Estimates for ideal, clean interfaces

| Compound | Theory | Remark | Work of separation [J/m²] |
|---|---|---|---|
| Cmcm Pd3Te2(010) on P63/mmc Nb2AlC(0001) | ML-r2SCAN+rVV10 | - | 3.62 |
| Pnma LaBO3(011) on Pnma NdBO3(011) | ML-r2SCAN+rVV10 | - | 2.16 |
| F-43m GaN(110) on P-4m2 HgCdTe2(112) [zincblende (110)] | ML-r2SCAN+rVV10 | - | 0.86 |
| tungsten disilicide (110) [I4/mmm]/CuAu (110) [P4/mmm] stack | ML-r2SCAN+rVV10 | - | 3.06 |
| palladium (111) [Fm-3m]/RbSmSe2 (10-11) [R-3m] stack | ML-r2SCAN+rVV10 | this method failed a lab check: work of separation | 1.09 |
| Sc(0001) on Ni2Si(100) (Co2Si structure) | ML-r2SCAN+rVV10 | this method has passed no lab check, and failed one on pairs that react | 3.96 |
| Co2AlSi2 (0001) [P-3m1]/Pd3Te2 (110) [Cmcm] stack | ML-r2SCAN+rVV10 | - | 2.62 |
| Mg3NF3 (100) [Pm-3m]/cobalt aluminate (100) [Fd-3m] stack | ML-r2SCAN+rVV10 | - | 1.84 |
| yttrium iodide (0001) [R-3]/ferric oxide (0001) [R-3c] stack | ML-r2SCAN+rVV10 | - | 0.31 |
| Ti3InN (110) [Pm-3m]/platinum diphosphide (100) [Pa-3] stack | ML-r2SCAN+rVV10 | this method failed a lab check: work of separation | 3.9 |
| silicon (111) [Fd-3m]/silver pertechnetate (112) [I41/a] stack | ML-r2SCAN+rVV10 | - | 2.32 |
| ditantalum silicide (101) [I4/mcm]/PrMg (100) [Pm-3m] stack | ML-r2SCAN+rVV10 | - | 2.7 |